Surrogate-model predictions

formula & theory & remark & work of separation [J/m^2] \\
\hline
fcc Al (111) grown on L12 VIr$_{3}$ (111) & surrogate r2SCAN+rVV10 & - & 5 \\
P-6m2 WC(11-20) on P-4m2 AlInAs2(112) [zincblende (110)] & surrogate r2SCAN+rVV10 & this method failed a lab check: work of separation & 2.06 \\
MAX-phase Ti$_{2}$AlN (0001) grown on orthorhombic Ni$_{3}$B (010) & surrogate r2SCAN+rVV10 & - & 5.83 \\
zircon-type GdVO$_{4}$ (100) grown on rhombohedral Sb$_{2}$Te$_{3}$ (0001) & surrogate r2SCAN+rVV10 & - & 0.28 \\
YB-ended YB$_{2}$ (11$\bar{2}$1)/Cu$_{3}$Au (111) interface & surrogate r2SCAN+rVV10 & this method has passed no lab check, and failed one on pairs that react & 2.79 \\
Fm-3m Pb(111) on Cmcm CaAg(010) & surrogate r2SCAN+rVV10 & - & 1.23 \\
P63/mmc Mo2GaC(0001) on P4/nmm SmSF(001) & surrogate r2SCAN+rVV10 & this method failed a lab check: work of separation & 2.44 \\
Fd-3m TiW(110) [bcc (110)] on Pm-3m NbRh3(110) & surrogate r2SCAN+rVV10 & - & 5.24 \\
TaN (10$\bar{1}$0) (P$\bar{6}$m2) grown on tetragonal Pb$_{2}$ZrTiO$_{6}$ (110) [perovskite (100)] & surrogate r2SCAN+rVV10 & this method failed a lab check: work of separation & 1.87 \\
Ti-ended Ti$_{3}$AlC$_{2}$ (0001)/Cd (0001) interface & surrogate r2SCAN+rVV10 & this method has passed no lab check, and failed one on pairs that react & 3.04 \\
cubic AlP (100) grown on monoclinic Lu$_{2}$WO$_{6}$ (100) & surrogate r2SCAN+rVV10 & - & 1.7 \\
hcp Er (10$\bar{1}$1) grown on cubic HoTl (110) & surrogate r2SCAN+rVV10 & - & 2.26 \\
cubic TiC (100) grown on monoclinic Ga$_{4}$GeO$_{8}$ (20$\bar{1}$) & surrogate r2SCAN+rVV10 & this method failed a lab check: work of separation & 0.62 \\
TaSi$_{2}$ (0001)/Ir (001) interface & surrogate r2SCAN+rVV10 & this method has passed no lab check, and failed one on pairs that react & 5.74 \\
bcc Nb (110) grown on hexagonal GaN (11$\bar{2}$0) & surrogate r2SCAN+rVV10 & this method failed a lab check: work of separation & 3.03 \\
CsCl-type PrHg (110) grown on rock-salt InTe (110) & surrogate r2SCAN+rVV10 & - & 1.53 \\